All values below are estimates from a machine-learned model of what the named method would give, not calculations or measurements. Some random noise has been added.

The relaxed separation work (lower of the values for leaving the impurity on the film or on the substrate) that estimated r2SCAN meta-GGA assigns to a film of V(110) on Zr-terminated Zr2SnC(0001) (211 MAX type) with Mg at 0.56 monolayer coverage at the interface (remark: not checked against measurements) is 2.19 J/m².
If estimated r2SCAN meta-GGA is used for Ag(001) deposited over 6.2e14 atoms/cm² of Cr on Si-terminated V3Si(111) (A15 type) (remark: not checked against measurements), the resulting impurity-modified work of separation is 2.4 J/m².
For the NiAl(110)-on-VSi2(11-21) (C40 type) interface carrying 0.50 ML of B (remark: this method has passed no lab check, and failed one on pairs that react), the work of separation (relaxed, with the impurity staying on whichever surface gives the lower energy) expected from estimated r2SCAN+rVV10 is 3.0 J/m².
Based on estimated r2SCAN meta-GGA, the best-site segregation energy (interface minus semiconductor interior) for the a-Ti0.8Si0.2O2/SiGe(100) interface with Mg occupying one Si site (remark: an idealized interface; a learned potential made the glass) is estimated at about -2.6 eV.
Modelling the B-In pair (B_i–In_Sn) in α-SnO (P4/nmm, no. 129) with estimated HSE06 hybrid DFT, one finds that the E_b (positive if bound) for neutral pair from neutral constituents is 1.4 eV.
Within the estimated r2SCAN meta-GGA approximation, the relaxed work of separation for the Re(0001)/TaN-terminated TaN(11-21) (ε-TaN structure) stack with 0.62 ML of Mn between the layers (remark: not checked against measurements) takes the value about 4.6 J/m².
For the segregation energy (negative when the best interface site is more stable than a site inside the semiconductor) for the TaB2 (AlB2 type)/Si(100) interface with a substitutional Sn atom (remark: an idealized interface), the estimated r2SCAN meta-GGA value is about 0.3 eV.
With exchange and correlation described by estimated HSE06 hybrid DFT, the interstitial detachment energy (cost of moving the added interstitial far from the cluster, all species neutral) for one Li atom in an interstitial position attached to the vacancy-centred Se4V cluster in diamond cubic Si is 1.2 eV.
Turning to a pair made of B substituting for La and vanadium substituting for Al in rhombohedral lanthanum aluminate, the estimated HSE06 hybrid DFT pairing energy for neutral defects (positive if bound) amounts to about 0.1 eV.
Based on estimated HSE06 hybrid DFT, the E_bind for neutral pair from neutral constituents (isolated defects minus complex) for P_O–Hf_Sn in cassiterite (tin dioxide) is estimated at about -0.5 eV.
Result for the Ru interstitial attached to a complex of one vacancy and two Sb on adjoining lattice sites in elemental silicon-I, estimated HSE06 hybrid DFT level, incremental binding energy (separate cluster and interstitial minus the combined complex, all neutral): 2.9 eV.
In estimated r2SCAN meta-GGA, the interface segregation energy (referenced to the dopant inside the semiconductor, negative if the best interface site attracts it) associated with Sb on the Ge sublattice at the plane of contact between Nb5Si3 (relaxed from COD 1528784) and Ge(111) (remark: an idealized interface) is -0.9 eV.
Applied to the Mo_i-Be_Si associate in Si2N2O (Cmc21, orthorhombic), estimated HSE06 hybrid DFT gives the E_bind (positive = bound) for neutral pair from neutral constituents as about 5.7 eV.
The estimated HSE06 hybrid DFT functional places the association energy (isolated defects minus complex) for neutral defects for the (Sn_Ge–Y_Ge) defect complex in α-germanium at 0.4 eV.
For the Na–Sr complex (Na(Si)–Sr(Si)) in zinc-blende SiGe (compositionally ordered alloy), estimated HSE06 hybrid DFT gives the pair binding energy (> 0 is attractive) for neutral pair from neutral constituents as 1.94 eV.
